* ordered Sr0.125Ca0.875In2O4 (P-43m): ML-DFT-r2SCAN conduction-band effective mass 0.3 m_e
* CaMgVF6 (P-31c): ML-r²SCAN+U conduction-band effective mass 0.6 m_e
* SrSb2F12 (P-1): ML-r²SCAN+rVV10 conduction-band effective mass 0.8 m_e
* BaCaYCuTeSe3 (Cmc2_1): ML-r²SCAN+rVV10 conduction-band effective mass 0.5 m_e
* CsAlTe3 (P2_1/c): ML-DFT-r2SCAN conduction-band effective mass 1.6 m_e
* Rb2MgTe2 (Pmn21): ML-r²SCAN+rVV10 conduction-band effective mass 0.26 m_e
* K2NaBiCl6 (P-3m1): ML-r²SCAN+rVV10 conduction-band effective mass 1.1 m_e
* Pb2CdO2F2 (C2/c): ML-r²SCAN+rVV10 conduction-band effective mass 0.6 m_e
* CaBrCl (P3m1): ML-r²SCAN+rVV10 conduction-band effective mass 0.9 m_e
* ordered K0.5Li0.5CrSnGeO6 (P3): ML-r²SCAN+U conduction-band effective mass 0.6 m_e
* BaCo(CO3)F2 (P6_3): ML-r²SCAN+U conduction-band effective mass 23 m_e
* Cs2P3Se6 (P21/c): ML-r²SCAN+rVV10 conduction-band effective mass 1.2 m_e
* PbGd2MoO6 (R3): ML-r²SCAN+U conduction-band effective mass 5 m_e
* InRhI6 (C2): ML-r²SCAN+rVV10 conduction-band effective mass 1.5 m_e
* Sr6P3N (P2/c): ML-r²SCAN+rVV10 conduction-band effective mass 0.26 m_e
* SrCeCu2O4 (P2/c): ML-r²SCAN+U+rVV10 conduction-band effective mass 31 m_e